Neural-network predictions for real and hypothetical materials:

compound; space group; functional; remark; result
P63/mmc AuSn(10-11) on P63mc AlN(10-10); -; ML-r2SCAN+rVV10 with HSE06 band edges; this method failed a lab check; hole barrier 2.72 eV
CaCrC; P6_3/m, #176; ML-DFT (r2SCAN); -; resistivity times mean free path along worst axis 130 ×10⁻¹⁶ Ω m²
a-Si0.31Mg0.27Zr0.25Hf0.17O1.73; -; ML-r2SCAN+rVV10; a learned potential made the glass; mean bond length 1.981 Å
NiIn2O5; P-1; ML-r2SCAN+U shifted to the HSE06 gap; -; onset of direct absorption at 10 per μm 2.35 eV